Q: What does ML-r²SCAN give for Na3GaB4O9 (P21/m) (remark: without LO-TO splitting)?
A: The ω_max(Γ) is 1477 cm^-1.

Q: What does ML-r2SCAN+U give for Sr18YbCu7Mo2O34 (P21/c) (remark: without LO-TO splitting)?
A: The ω_max(Γ) is 732 cm^-1.

Task: estimate the ML-r2SCAN+U result for Cs3Cu5O4 (P2_1/c) (remark: without LO-TO splitting).
Answer: ω_max(Γ) 697 cm^-1

Q: What does ML-r²SCAN give for Ca8MnGe7O24 (P-1) (remark: without LO-TO splitting)?
A: The ω_max(Γ) is 795 cm^-1.

Q: What does ML-r2SCAN+rVV10 give for InAl3Se4 (P63mc) (remark: without LO-TO splitting)?
A: The ω_max(Γ) is 450 cm^-1.

Q: What does ML-r2SCAN+rVV10 give for Ag3NbTe4 (P-43m) (remark: without LO-TO splitting)?
A: The ω_max(Γ) is 229 cm^-1.

Q: What does ML-r²SCAN give for Dy2O3 (C2/m) (remark: without LO-TO splitting)?
A: The ω_max(Γ) is 612 cm^-1.

Q: What does ML-r²SCAN give for BeZn3Hg2Se6 (Cm) (remark: without LO-TO splitting)?
A: The ω_max(Γ) is 450 cm^-1.

Q: What does ML-r2SCAN+U give for Sr2CoSbO6 (I4/mmm) (remark: without LO-TO splitting)?
A: The ω_max(Γ) is 776 cm^-1.

Task: estimate the ML-r²SCAN result for Fe3SnC (Cmc2_1) (remark: without LO-TO splitting).
Answer: ω_max(Γ) 696 cm^-1

Task: estimate the ML-r²SCAN result for NaSiBO4 (Pca2_1) (remark: without LO-TO splitting).
Answer: ω_max(Γ) 1207 cm^-1

Task: estimate the ML-r2SCAN+rVV10 result for MgV4NiTe9 (P2/m) (remark: without LO-TO splitting).
Answer: ω_max(Γ) 261 cm^-1

Q: What does ML-r2SCAN+rVV10 give for ordered CdTe0.25S0.75 (P4/mmm) (remark: without LO-TO splitting)?
A: The ω_max(Γ) is 255 cm^-1.

Q: What does ML-r2SCANh give for InAl2P3 (Cc) (remark: without LO-TO splitting)?
A: The ω_max(Γ) is 443 cm^-1.

Task: estimate the ML-r2SCAN+rVV10 result for monoclinic Fe2S3O12 (remark: without LO-TO splitting).
Answer: ω_max(Γ) 1297 cm^-1

Q: What does ML-HSE06 give for NaYTi2Zr2O10 (P-1) (remark: without LO-TO splitting)?
A: The ω_max(Γ) is 853 cm^-1.

Q: What does ML-r²SCAN give for Nd24C2O35 (P-1) (remark: without LO-TO splitting)?
A: The ω_max(Γ) is 1027 cm^-1.

Task: estimate the ML-r2SCAN+rVV10 result for C24H34O6 (C2) (remark: without LO-TO splitting).
Answer: ω_max(Γ) 3260 cm^-1

Q: What does ML-r2SCAN+rVV10 give for Hg2MgTe3 (Cc) (remark: without LO-TO splitting)?
A: The ω_max(Γ) is 253 cm^-1.

Q: What does ML-r2SCAN+U give for Sr4LaNiO10 (P-3m1) (remark: without LO-TO splitting)?
A: The ω_max(Γ) is 816 cm^-1.

Q: What does ML-r2SCAN+rVV10 give for Sc4Si2TeAu2Se2 (P3m1) (remark: without LO-TO splitting)?
A: The ω_max(Γ) is 361 cm^-1.

Q: What does ML-r²SCAN give for Ca2HfSnN4 (P2/m) (remark: without LO-TO splitting)?
A: The ω_max(Γ) is 630 cm^-1.

Q: What does ML-r²SCAN give for Cs2BiGaGeSe3 (P-1) (remark: without LO-TO splitting)?
A: The ω_max(Γ) is 273 cm^-1.

Task: estimate the ML-r²SCAN result for CaBiVO5 (Pbca) (remark: without LO-TO splitting).
Answer: ω_max(Γ) 916 cm^-1

Task: estimate the ML-r²SCAN result for NiGeF6 (R-3) (remark: without LO-TO splitting).
Answer: ω_max(Γ) 651 cm^-1

Q: What does ML-r²SCAN give for Li26Hf7Br6N16 (P3m1) (remark: without LO-TO splitting)?
A: The ω_max(Γ) is 772 cm^-1.

Task: estimate the ML-r2SCAN+rVV10 result for Na2AsSe2S (C2/m) (remark: without LO-TO splitting).
Answer: ω_max(Γ) 393 cm^-1

Task: estimate the ML-r2SCAN+U result for Gd2HfO5 (Cm) (remark: without LO-TO splitting).
Answer: ω_max(Γ) 689 cm^-1

Q: What does ML-r²SCAN give for LaFeCu2O2Se2 (P2_1) (remark: without LO-TO splitting)?
A: The ω_max(Γ) is 560 cm^-1.

Task: estimate the ML-r2SCAN+rVV10 result for CsRbSnTeS2 (C2/m) (remark: without LO-TO splitting).
Answer: ω_max(Γ) 369 cm^-1

Task: estimate the ML-r²SCAN result for Ba2As2O7 (Pnma) (remark: without LO-TO splitting).
Answer: ω_max(Γ) 916 cm^-1

Q: What does ML-r2SCAN+rVV10 give for BaIn2O4 (Pnma) (remark: without LO-TO splitting)?
A: The ω_max(Γ) is 583 cm^-1.